Surrogate-model predictions

Compound	Theory	Remark	Work of separation [J/m²]
Fd-3m LaPt2(111) on Fm-3m ThN(111)	surrogate r²SCAN+rVV10	-	2.77
Ag (100)/Rb2PtS2 (011) interface	surrogate r²SCAN+rVV10	this method failed a lab check: work of separation	0.52